Machine-learning estimates, not calculations

Compound  Theory  Remark  Work of separation [J/m²]
YNiSb(110) grown on MgSe$_2$(110)  estimated r²SCAN+rVV10  -  2.2
YbHg(110) grown on hexagonal CdSe(11$\bar{2}$0)  estimated r²SCAN+rVV10  this method failed a lab check: work of separation  1.4
PaAs(100) grown on cubic CdS(110)  estimated r²SCAN+rVV10  this method failed a lab check: work of separation  1.2
MoSi$_2$(110) grown on ε-GaSe(0001)  estimated r²SCAN+rVV10  this method failed a lab check: work of separation  0.5
Ca$_3$VN$_3$(010) grown on MgMoN$_2$(0001)  estimated r²SCAN+rVV10  -  1.6
bcc W(111) grown on Ho(10$\bar{1}$0)  estimated r²SCAN+rVV10  -  3.9
KErTe$_2$(10$\bar{1}$4) grown on SrZn$_2$P$_2$(10$\bar{1}$1)  estimated r²SCAN+rVV10  -  0.5
B$_6$O(10$\bar{1}$1) grown on Cs$_2$S(001)  estimated r²SCAN+rVV10  -  1.1